Source of all values: a machine-learned model estimating the named method's output, not calculations or measurements. Some random noise has been added.

The value we adopt for the ML-HSE06 cumulative binding energy of a vacant site bordered by one Bi and three C in substitutional positions in silicon (remark: all defects neutral) is 3.81 eV.
The ML-HSE06 value of the trapping energy (energy released when the neutral cluster binds one more neutral interstitial) for an extra W atom between lattice sites held at a vacancy decorated with two B on adjacent substitutional sites in Ge is about 4.7 eV.
In the case of an interface holding F at an areal density of 5.9 nm^-2 between Ta(110) and TiAl-terminated Ti3AlN(001) (remark: this method has passed no lab check, and failed one on pairs that react), the relaxed interfacial work of separation from ML-r2SCAN+rVV10 is 1.9 J/m2.
Question: For Au on Al's site next to C on N's site in wurtzite AlN (P63mc), what is the binding energy (positive if they attract) (between neutral defects) in ML-HSE06? Answer: 2.1 eV.
Modelling lithium at the germanium position paired with a silicon monovacancy (Li_{Ge}–V_{Si}) in zinc blende Si0.5Ge0.5 (alloy in an ordered configuration) with ML-HSE06, one finds that the binding energy (positive if they attract) (between neutral defects) is 2.72 eV.
With ML-r2SCAN, the segregation energy (dopant energy at the best interface site minus that inside the semiconductor) for the C interstitial at the interface between K (bcc) and Si(111) (remark: an idealized interface) is -1.6 eV.
The ML-r2SCAN functional places the relaxed separation work for In(101)/N-terminated tungsten carbide-structured TaN(0001) with an amount of S equivalent to 0.43 ML between film and substrate (remark: not checked against measurements) at about 0.91 J/m2.
Question: For Ga on the W sublattice and the C-on-W substitution on neighbouring sites in 1L-WSe2, what is the neutral binding energy (referenced to the two isolated neutral defects, positive if pairing is favoured) in ML-HSE06? Answer: about 1.60 eV.
The ML-r2SCAN value of the separation energy per unit area (after relaxation, impurity kept on the side that minimizes the energy) for Nb2O5(111) covered first with a sheet density of 8.9e14 F atoms per cm² and then with Pt(111) (remark: not checked against measurements) is about 0.9 J/m2.
What does ML-HSE06 give for the binding energy (positive if they attract) (between neutral defects) of the complex formed by a vanadium interstitial defect and a Cr substitutional on Ga in GaSb? 2.1 eV.
For one Ti atom in an interstitial position at the interface of ZrZn on Ge(110) (remark: an idealized interface), the ML-r2SCAN best-site segregation energy is -2.9 eV.
What does ML-HSE06 give for the interstitial-to-cluster binding energy of the Cr_i defect bound to a vacancy whose nearest neighbours include two P in diamond-cubic germanium (remark: all defects neutral)? 3.22 eV.
Evaluating the binding energy (positive if they attract) (between neutral defects) for the Si-Si pair (Si$_\text{O}$–Si$_\text{O}$) in o-HfO$_2$ (Pca2$_1$) with ML-HSE06 gives about -0.5 eV.
The ML-r2SCAN result for the segregation energy (minimum dopant energy over interface sites minus its energy within the semiconductor) of an interstitial Ag atom in the interfacial region of alpha-FeSi2/SiGe(100) (remark: an idealized interface) is -2.3 eV.
